None of the values below was calculated or measured; each is a machine-learned estimate of what the named method would yield. Some random noise has been added.

If ML-predicted HSE06 is used for the dopant-decorated vacancy NIn2V in Si (Fd-3m), the resulting total binding energy (fully separated minus clustered, neutral charge states throughout) is 5.7 eV.
When one W atom in an interstitial position trapped by the vacancy-centred C2V cluster in Ge (remark: all defects neutral) is treated with ML-predicted HSE06, the incremental interstitial binding energy is 5.3 eV.
With ML-predicted HSE06, the binding energy for SiGe with Ag substituting for Si sitting right next to the Li-on-Ge substitution (remark: all defects neutral) is 1.5 eV.
The neutral-state binding energy for the nearest-neighbour configuration of one Li atom in an interstitial position and interstitial Ru in SiGe, ordered as zinc blende (the real alloy is random), according to ML-predicted HSE06, is about 0.9 eV.
